Rough figures, taken from calculations and perturbed at random

Within approximate HSE06, N at an O site beside In replacing a Ga atom in β-Ga2O3 is found to have an energy gain upon In_Ga(0) + N_O(-1) → In_Ga–N_O(-1) of 0.02 eV.